Learned estimates of DFT results for possibly hypothetical materials (not calculations)

Within ML-r2SCAN with HSE06's shift, glassy GaSnSbTe (atomic ratio Ga:Sn:Sb:Te = 56:13:4:27) (remark: a learned potential made the glass; this method failed a lab check) is found to have an estimated Tauc gap of 0.46 eV.